Estimates for ideal, clean interfaces

Calculations on P21/c TaON(100) on R-3c AlF3(01-12) with ML-r²SCAN+rVV10 yield an interface separation energy of 1.66 J m⁻².
With ML-r²SCAN+rVV10, we obtain for orthorhombic Nb5B6(010) on tetragonal CoSn2(101) an interface separation energy of 3.33 J m⁻².
With ML-r²SCAN+rVV10, we obtain for F-43m GaAs(110) on Fddd Sc2Te3(001) an interface separation energy of 1 J m⁻².
Calculations on tetragonal AlGaAs2(100) [zincblende (110)] on rock-salt MgO(100) with ML-r²SCAN+rVV10 yield an interface separation energy of 0.49 J m⁻².
Calculations on a Mo(110)/Ti-terminated Ti2SC(0001) (211 MAX structure) stack with ML-r²SCAN+rVV10 (remark: this method has passed no lab check, and failed one on pairs that react) yield a work of interfacial separation per unit area of 4.63 J m⁻².
With ML-r²SCAN+rVV10, we obtain for hexagonal VP(10-10) on cubic CaS(100) (remark: this method failed a lab check: work of separation) an interface separation energy of 0.39 J m⁻².
With ML-r²SCAN+rVV10, we obtain for cubic YbHg(111) on cubic ScAuSn(110) (remark: this method failed a lab check: work of separation) an interface separation energy of 2.03 J m⁻².
Calculations on B2 TbMg(110) on monoclinic Bi2In4S9(001) with ML-r²SCAN+rVV10 (remark: this method failed a lab check: work of separation) yield an interface separation energy of 2.54 J m⁻².
With ML-r²SCAN+rVV10, we obtain for cubic Si(100) on rhombohedral NaErS2(10-14) an interface separation energy of 1.17 J m⁻².
With ML-r²SCAN+rVV10, we obtain for MoSi2-type TaNi2(110) on tetragonal FePd(101) an interface separation energy of 4.13 J m⁻².
Calculations on monoclinic NbTe2(20-1) on hexagonal Mg(0001) with ML-r²SCAN+rVV10 yield an interface separation energy of 0.82 J m⁻².
Calculations on tetragonal V5Si3(100) on cubic ZrN(100) with ML-r²SCAN+rVV10 yield an interface separation energy of 4.74 J m⁻².
With ML-r²SCAN+rVV10, we obtain for cubic SrS(100) on cubic CdSe(110) an interface separation energy of 0.55 J m⁻².
With ML-r²SCAN+rVV10, we obtain for tetragonal Ba2CaWO6(110) on hexagonal InN(11-20) an interface separation energy of 1.87 J m⁻².
With ML-r²SCAN+rVV10, we obtain for Fd-3m SrPd2(100) on P-4m2 InGaSb2(001) [zincblende (100)] (remark: this method failed a lab check: work of separation) an interface separation energy of 1.88 J m⁻².
Calculations on orthorhombic Ru5Si3(010) on tetragonal TiAl3(112) with ML-r²SCAN+rVV10 yield an interface separation energy of 3.94 J m⁻².